Surrogate-model predictions

cubic YIr2 (110) on top of tetragonal Nb3B2 (110) was studied in surrogate r²SCAN+rVV10, where its W_sep equals 4.78 J m⁻².

Within surrogate r²SCAN+rVV10, orthorhombic Bi2O2S (110) on top of rhombohedral YOF (0001) is found to have a W_sep of 0.29 J m⁻².

orthorhombic NdBO3 (101) on top of monoclinic HfZrO4 (001) [ferroelectric hafnia (100)] was studied in surrogate r²SCAN+rVV10, where its W_sep equals 1.67 J m⁻².

cubic IrP3 (100) on top of orthorhombic PdSe2 (001) was studied in surrogate r²SCAN+rVV10, where its W_sep equals 0.51 J m⁻².